At the ML-r2SCAN level, ErLiO$_8$Te$_2$ in #11 shows a mean electron mass of 0.58 electron masses. At the ML-r2SCAN+rVV10 level, Si8H24F6N7FeP in P-1 shows a mean electron mass of 8.9 electron masses. According to ML-r2SCAN+rVV10, C$_6$H$_6$ClV$_3$O$_2$ in #7 has a mean electron mass of 8.1 electron masses. At the ML-r2SCAN level, Cs$_2$F$_5$KOZr in #107 shows a mean electron mass of 0.65 electron masses. According to ML-r2SCAN+rVV10, LuNaPo$_2$ in #166 has a mean electron mass of 0.43 electron masses. According to ML-r2SCAN+rVV10, Na2BaSiS4 in I-42m has a mean electron mass of 0.51 electron masses. At the ML-r2SCAN level, LaTaRh2Sb2 in Pccn shows a mean electron mass of 0.80 electron masses. At the ML-r2SCAN level, CsH$_6$Rb$_2$Rh in #225 shows a mean electron mass of 0.70 electron masses. At the ML-r2SCAN level, ordered Ba$_{0.75}$Sr$_{0.25}$F$_2$ in #139 shows a mean electron mass of 0.57 electron masses. According to ML-r2SCAN, without spin-orbit coupling, over all directions, K3Sc2US6 in P21 has a mean electron mass of 0.88 electron masses. At the ML-r2SCAN level, BBa$_4$BiO$_9$Si in #11 shows a mean electron mass of 1.46 electron masses. At the ML-r2SCAN level, GeS$_5$SrZr in #15 shows a mean electron mass of 0.61 electron masses.